A fitted model's guesses for known or invented materials:

When O14S2SrTe2Tm2 (P-1, #2) is calculated with ML-r2SCAN meta-GGA (remark: without LO-TO splitting), the highest zone-center phonon frequency is 1175 cm⁻¹.